Machine-learning estimates, not calculations

Calculations on the first-neighbour pair formed by C on the Hf sublattice and Si occupying one Hf site in monoclinic HfO2 with surrogate HSE06 yield a pair binding energy at total charge +1 of 1.34 eV.